Surrogate-model predictions

{"formula": "hexagonal SiC", "sg": "P63mc, no. 186", "case": "vacancy-mediated Co diffusion on the C sublattice, 4H, q=0", "xc": "ML-estimated r²SCAN", "migration barrier [eV]": 4.14}
{"formula": "monoclinic ZrO2", "sg": "P21/c, no. 14", "case": "diffusion of interstitial Bi, monoclinic, q=-1", "xc": "surrogate HSE06", "migration barrier [eV]": 1.75}